# Neural-network predictions for real and hypothetical materials (not simulated directly)

compound & symmetry & system & theory & remark & ε(0/-) − E$_{v}$ [eV] \\
\hline
monoclinic barium disilicate & - & strontium incorporated on the silicon sublattice & ML-HSE & further charges may be stable & 2.1 \\
GaGd$_{3}$O$_{6}$ & R$\bar{3}$, No. 148 & nitrogen incorporated on the oxygen sublattice & ML-r2SCAN with HSE06 band edges & further charges may be stable & 2.2 \\